Estimates for ideal, clean interfaces

ML-predicted r2SCAN+rVV10 run on monoclinic Pt₅Se₄ (001) on top of rhombohedral KPrTe₂ (10-14) (remark: this method failed a lab check: work of separation) finished: work of separation = 0.82 J/m²
ML-predicted r2SCAN+rVV10 run on fcc Rh (100) on top of tetragonal CoSn₂ (110) finished: work of separation = 3.59 J/m²
ML-predicted r2SCAN+rVV10 run on hexagonal Mg (0001) on top of grossite CaAl₄O₇ (110) (remark: this method failed a lab check: work of separation) finished: work of separation = 1.37 J/m²
ML-predicted r2SCAN+rVV10 run on trigonal Zr₅Te₆ (11-20) on top of tetragonal K₂PdCl₄ (001) (remark: this method failed a lab check: work of separation) finished: work of separation = 1.13 J/m²